Estimates, from a fitted model

For each compound: ML-estimated band gap E_g [electron volts]; ML-estimated bulk modulus [GPa]; ML-estimated polycrystalline shear modulus [GPa]; ML-estimated room-temperature thermal conductivity [W/(m K)]; ML-estimated melting point [K]
FeI1.3F0.7 is 3.87, 25.7, 13.0, 1.55, 918
Cu3Sb0.6As0.4Se3 is 1.21, 39.4, 13.2, 0.468, 851
GaAs0.89Sb0.11 is 1.10, 71, 44.4, 13.2, 1321
Ag0.92Cu0.08InTe2 is 0.97, 35.6, 14.5, 1.42, 1005
Ag1 In1 S3 is 1.69, 53, 17.8, 1.04, 986
Lu0.57Tb0.43VO4 is 3.57, 136, 53, 6.6, 1997
Cs3Sb1.87Bi0.13Cl9 is 2.89, 13.6, 7.4, 0.358, 887
BaZrSe3 is 1.08, 61, 27.0, 0.79, 1707
Mg0.7Ca0.3O is 7.07, 140, 104, 11.4, 2518
Ga1 K1 S6 Sn2 is 2.65, 24.8, 14.3, 1.19, 1026
Bi0.48Sb1.52Te4Pb is 0.21, 39.8, 20.1, 0.85, 844
Si0.98Sc0.02O2 is 8.11, 43.8, 44.7, 6.2, 1557
CsV2I3O13 is 2.27, 29.9, 18.9, 1.05, 774
FeTeSe is 0.54, 104, 81, 3.63, 1277
Cs3Ta2AsSe11 is 1.48, 16.5, 8.8, 0.53, 957
Li0.3Zn0.5Ge1.5Ga0.7N3 is 3.28, 160, 94, 12.9, 1720
Rb2.5Li2.5Ca9B7O21F2 is 6.43, 76, 36.7, 1.72, 1623
Ba10 Br3 O13 Y3 is 4.61, 66, 32.7, 1.33, 2024
La1 O8 V2 Yb1 is 3.39, 121, 46.6, 3.57, 1993
Na2 O2 S1 Zr1 is 3.84, 64, 37.9, 2.48, 1507
Hf1 Ni1 Pb1 is 0.33, 123, 63, 5.8, 1575
Se0.8S0.2 is 1.96, 14.3, 9.4, 1.33, 470
Al4 Ge3 O19 Ti5 is 3.00, 109, 58, 2.66, 1483
Pb0.8Si0.2Se0.82Te0.18 (space group #225) is 0.55, 39.3, 19.6, 0.55, 1084